According to ML-r²SCAN, ThPdSn2 (Cm) has an E$_{form}$ of -0.71 eV/atom. According to ML-r²SCAN, Ti5Cu3Ni3Mo (Cmmm) has an E$_{form}$ of -0.21 eV/atom. According to ML-HSE, KNa2Al2BPt3O12 (P21) has a predicted energy gap of 3.45 eV. At the ML-r²SCAN with HSE06 band edges level, a phosphorus-site vacancy in AgBaP (P6$_{3}$/mmc) (in the growth that favours it most) (remark: further charges may be stable) shows a formation energy ΔE$_{f}$ with the Fermi level at the center of the bandgap of 1.54 eV.